Machine-learning estimates, not calculations

## I4/mmm TiGa3(001) on Immm V3B4(001)
ML-r2SCAN+rVV10 results
work of separation W_sep: 4.4 J m⁻²

## Ni3P (110)/BaSe (100) stack
ML-r2SCAN+rVV10 results
remark: this method failed a lab check: work of separation
work of separation W_sep: 0.9 J m⁻²

## Cu2SnTe3 (101)/Rb2PbCl6 (111) stack
ML-r2SCAN+rVV10 results
remark: this method failed a lab check: work of separation
work of separation W_sep: 1 J m⁻²

## cubic NbN (100)/LaCuO3 (11-20) stack
ML-r2SCAN+rVV10 results
work of separation W_sep: 4.4 J m⁻²